Learned estimates of DFT results for real and hypothetical materials:

[ML-HSE06] AlFeLa2O6(001) slab [P21/c, monoclinic], from the bulk band edges: ionization potential = 5.71 eV
[ML-r²SCAN] CaCuF4 [I4/mcm], (001) surface, from the bulk band edges: ionization potential = 7.92 eV
[ML-r²SCAN] FeMnNaO5(100) slab [Cmc21, orthorhombic], from the bulk band edges: ionization potential = 6.01 eV
[ML-r²SCAN] Sn4SiO10(101) slab [P21, monoclinic], from the bulk band edges: ionization potential = 7.95 eV